- tetragonal RhIr5Ni3Ga3 (space group I4/mmm): ML-DFT (PBEsol) ΔE_f -0.21 eV per atom
- cubic Cd3HgTe4 (space group P-43m), V(Cd) migration, ion charge: 2, path: the easiest: ML-HSE06 on a learned potential's paths migration energy barrier 1.08 eV
- RbZr6H2SN5O9 (space group P-1): ML-r²SCAN+U and HSE06 static relative permittivity 12.1
- K0.5Ag0.5NbO3/SrHfO3 on BaSnO3(001): an ML model of a dielectric-dependent hybrid+SOC (remark: this method failed a lab check) valence-band offset (K0.5Ag0.5NbO3 minus SrHfO3) 0.85 eV
- aluminum nitride/In0.25Al0.3125Ga0.4375N heterojunction, strained to ZnO (0001): ML-HSE06+SOC (remark: this method failed a lab check) conduction-band offset (In0.25Al0.3125Ga0.4375N minus AlN) -1.52 eV
- crystalline Mo3Ta/alumina interface: ML-DFT (r2SCAN) (remark: a learned potential made the glass; this method failed a lab check) effective work function of the metal on the dielectric 4.19 eV
- orthorhombic Ga5Sb3Te3 (space group Pmm2), neutral gallium vacancy (VGa), under gallium-rich conditions: ML-r²SCAN+rVV10 ΔE_f 1.53 eV
- 1L-Bi2Te3 in contact with zirconium carbide (100): ML-r²SCAN+rVV10 energy per unit area to separate the interface into unrelaxed slabs 0.51 J/m^2
- tetragonal BiCa2Cl (space group I41/amd): ML-DFT (r2SCAN) bulk modulus B_0 32.6 GPa
- tetragonal SnCuCaLiS4 (space group I-4): ML-r²SCAN and r²SCAN+rVV10 static relative permittivity 10.6
- orthorhombic ZrS2Cl2 (space group Imm2): ML-r²SCAN+rVV10 conduction-band effective mass 1.80 m₀
- Co in Ti at 650 K: ML-DFT (r2SCAN) intergranular segregation free energy -0.66 eV
- orthorhombic PtSc4GeO (space group Cmcm): ML-DFT (r2SCAN) modulus of elasticity in shear 59 GPa
- ScNi2 on a cadmium selenide (0001) substrate: ML-r²SCAN with HSE06 band edges (remark: this method failed a lab check) n-type SBH -0.56 eV
- IrPt on amorphous HfO2 with 2 O/nm² between them: ML-DFT (r2SCAN) (remark: a learned potential made the glass; this method failed a lab check) effective work function of the metal on the dielectric 5.40 eV
- hexagonal InRhHf2 (space group P-6m2), neutral rhodium vacancy (VRh), under rhodium-rich conditions: ML-DFT (r2SCAN) ΔE_f 2.73 eV
- trigonal BeLiP (space group P-3m1), temperature: 300: ML-DFT (r2SCAN) mean κ_lat at 300 K with no phonon–isotope scattering (r2SCAN phonon BTE) 11.5 W/(m·K)
- interface between lead(111) and zinc oxide (11−20): ML-r²SCAN+rVV10 with HSE06 band edges n-type SBH -0.06 eV
- monoclinic Zr2Te3 (space group P21/m): ML-hybrid DFT (HSE06) predicted bandgap 0.00 eV
- monoclinic HfAu2S3 (space group C2/m): ML-r²SCAN+rVV10, without spin-orbit coupling, averaged at 300 K, over all directions average effective mass of holes 0.74 m₀
- monoclinic MgGeSb2O8 (space group C2/m): ML-DFT (r2SCAN) conduction-band effective mass 0.30 m₀
- Ge8Te7Se (space group R3m), N on Te's site: ML-hybrid DFT (HSE06) (remark: further charges may be stable) ε(0/-1) − E_v 0.00 eV
- lead zirconate/lanthanum scandate heterojunction, strained to Sr0.5Pb0.5Zr0.75Ge0.25O3 (001): an ML model of a dielectric-dependent hybrid+SOC (remark: this method failed a lab check) conduction-band offset (LaScO3 minus PbZrO3) 1.95 eV
- potassium nickel trifluoride (100) (Pm-3m) on lanthanum nitride (100) (Fm-3m), lattice match 2: ML-r²SCAN+rVV10 (remark: this method failed a lab check) work of separation 2.05 J/m^2
- monoclinic Mn7SrN10 (space group Pc): ML-DFT (PBEsol) bulk modulus B_0 115 GPa
- AgZn on a gallium arsenide (110) substrate: ML-DFT (r2SCAN) γ_int 0.81 J/m^2
- Ti3WRh2 (space group P4/mmm): ML-hybrid DFT (HSE06) predicted bandgap 0.00 eV
- a-As33Ga4Ge23S40: an ML model of a learned potential density (d) 3.67 g/cm3
- Ta2CoB2 (space group Cmmm), (001) surface: ML-RPBE energy of nitrogen adsorption with the revised Perdew–Burke–Ernzerhof (RPBE) functional -2.01 eV
- MnCoNiGa (space group I-4m2): ML-DFT (r2SCAN) bulk modulus B_0 170 GPa
- K3OI(100) (Pm-3m)/BaMg2P2(0001) (P-3m1) heterostructure: ML-r²SCAN+rVV10 with HSE06 band edges valence-band offset (K3OI minus BaMg2P2) -1.22 eV
- monoclinic Pb3Cr3I2ClO6 (space group Cc): ML-DFT (r2SCAN) conduction-band effective mass 2.03 m₀